Co<sub>68</sub>La<sub>20</sub>C<sub>12</sub> glass by ML-r2SCAN (remark: a learned potential made the glass) -> ρ 7.56 g/cc
Ca2ZrMoO6 in P21/c by ML-r2SCAN+U -> modulus of elasticity in shear 85 GPa
BaCa<sub>2</sub>Ag<sub>9</sub> in R-3m, No. 166 by ML-r2SCAN -> bulk modulus 60 GPa
Pu<sub>2</sub>MnIn<sub>2</sub>NiRh<sub>3</sub> in I4/mmm, No. 139 by ML-r2SCAN -> modulus of elasticity in shear 42.7 GPa
Ru<sub>2</sub>Pt<sub>3</sub>Rh<sub>4</sub> in Pm, No. 6 by ML-r2SCAN -> Drude plasma frequency 5.73 eV
amorphous Si49Ti35Ta12K4 oxide by ML-HSE06 (remark: a learned potential made the glass) -> predicted E<sub>g</sub> including tail states 4.58 eV
AgHg2AlS4 in I-42m, Sr on Ag's site, in the growth that favours it most by ML-r2SCAN with HSE06 band edges (remark: further charges may be stable) -> formation energy ΔE<sub>f</sub> with the Fermi level at the center of the bandgap 0.58 eV
AgZn/c-BN(001) stack by ML-r2SCAN -> interface energy E<sub>int</sub> 4.78 J m⁻²
BaHg<sub>2</sub>F<sub>8</sub> in I422, No. 97 by ML-HSE06 -> predicted energy gap 2.30 eV
CaInO(AlO<sub>3</sub>) in Pnma, No. 62, Ca<sub>i</sub> migration, ion charge: 2, path: the easiest by ML-r2SCAN on a learned potential's paths -> migration energy 0.75 eV
TiPd<sub>6</sub>Sb in P4/mmm, No. 123, Pd/Ti site exchange, charge: 0 by ML-r2SCAN -> energy cost of swapping two nearby atoms 0.87 eV
Ta<sub>13</sub>Hf<sub>2</sub> in P4<sub>2</sub>/mnm, No. 136, (211) surface plane by ML-PBEsol -> work function 3.99 eV
In<sub>4</sub>Ga<sub>8</sub>Sb<sub>9</sub>As<sub>3</sub> in I222, No. 23 by ML-r2SCANh -> ε<sub>s</sub> 16.4
PdVMg<sub>2</sub> in I4/mmm, No. 139 by ML-PBEsol -> modulus of elasticity in shear 40.9 GPa
Mg<sub>6</sub>Ga<sub>5</sub>Ge in Cmmm, No. 65 by ML-r2SCAN -> modulus of elasticity in shear 22.4 GPa
Sr<sub>4</sub>GeRu<sub>2</sub>SeS<sub>11</sub> in C2, No. 5 by ML-r2SCAN -> clamped-ion permittivity ε<sub>∞</sub> computed with the r2SCAN functional 7.21